Machine-learning estimates for possibly hypothetical materials

crystal & symmetry & functional & ε2 at 633 nm \\
\hline
Y6As3P2S & #12 & ML-DFT (r2SCAN) & 7.4 \\